Machine-learning estimates, not calculations

Crystal  Theory  Remark  Work of separation [J/m²]
Pnma MoGe2(001) on P4/nmm Ba2OTe(001)  ML-predicted r2SCAN+rVV10  this method failed a lab check: work of separation  0.69
I4/mmm MoSi2(101)/Pm-3m CoAl(110) interface  ML-predicted r2SCAN+rVV10  -  3.7
Pnma IrGe(011)/P63mc MoN(10-11) interface  ML-predicted r2SCAN+rVV10  -  3.22
Cmce CoGe2(201)/Cmcm YGe(001) interface  ML-predicted r2SCAN+rVV10  -  2.17
I4/mcm Co2B(101)/Fm-3m Cu(100) interface  ML-predicted r2SCAN+rVV10  -  3.66
P63/mmc Er(10-10)/P4/nmm WO3(001) interface  ML-predicted r2SCAN+rVV10  this method failed a lab check: work of separation  4.23
P63/mmc TlInS2(0001)/Fm-3m Li2Te(111) interface  ML-predicted r2SCAN+rVV10  -  0.22
Fm-3m Al(111)/R-3m Bi2Te2Se(0001) interface  ML-predicted r2SCAN+rVV10  this method failed a lab check: work of separation  0.47
Pm-3m MgAg(100)/F-43m BN(100) interface  ML-predicted r2SCAN+rVV10  this method failed a lab check: work of separation  2.26
P42/mnm MoO2(101)/P63/mmc Cd(10-11) interface  ML-predicted r2SCAN+rVV10  -  1.06
Pa-3 MgTe2(100)/Fm-3m Cs2PtCl6(100) interface  ML-predicted r2SCAN+rVV10  -  0.16
Immm LiC(112)/Fm-3m MgS(100) interface  ML-predicted r2SCAN+rVV10  -  0.52
CoAl(110) coating on β-gallia-structured Al2O3(100)  ML-predicted r2SCAN+rVV10  this method failed a lab check: a work of adhesion's change between two substrates  0.5
Pnnm Pd2B(010)/I-42d CuGaS2(101) interface  ML-predicted r2SCAN+rVV10  this method failed a lab check: work of separation  1.72
Pm-3m TiRe(100)/Pm-3n Cr3Si(110) interface  ML-predicted r2SCAN+rVV10  -  6.21
Fm-3m LaS(100) on Pm-3m MgPd(100)  ML-predicted r2SCAN+rVV10  -  2.1